Estimates, from a fitted model

Columns: ML-estimated formation energy [eV/atom]; ML-estimated thermal conductivity κ [W/(m K)]; ML-estimated highest Γ-point phonon frequency [cm⁻¹]; ML-estimated Debye temperature [K]; ML-estimated bulk modulus [gigapascals]
Li2Mo3As4O20: -1.75 2.87 1053 410 56
AlBrO: -2.54 5.6 847 320 36.7
titanium(IV) phosphide: -1.08 7.6 426 540 117
Nd3Pt: -0.66 2.78 140 150 51
Ta0.05Nb0.95N0.83 [I41md]: -1.15 25.7 611 530 296
MnN2: 0.06 15.5 1319 490 104
ErCr4Cd8: 0.00 8.2 224 250 75
SbSeCl: -0.56 1.10 261 170 25.5
Al3Ni [P42/mnm]: -0.41 37.4 404 530 114
PdNi2Ge: -0.35 5.3 267 380 187
Cu3SnTe4: -0.18 6.6 186 210 51
Ti5Ni3: -0.32 5.3 313 370 152
Cs2KNdBi3Cl15: -1.67 0.354 288 150 15.8
cesium pertechnetate: -1.78 1.55 936 170 16.9
NiB2S4: -0.58 7.3 843 410 61
TiPd2O4: -1.73 5.2 703 420 175
CaRuO4: -1.80 2.95 792 370 86
LaPdBr5: -1.51 0.88 241 150 21.0
GdZn0.8Ga0.2: -0.46 11.2 153 230 54
Li4MnO3: -2.07 5.1 658 660 85
Ce0.6Gd0.4: -0.08 6.2 153 140 25.6
CrTl2S4: -0.48 0.80 477 160 21.1
Ba3GaF9(H2O): -3.26 1.25 1544 270 45.9
LiGaF4: -3.07 4.91 646 450 57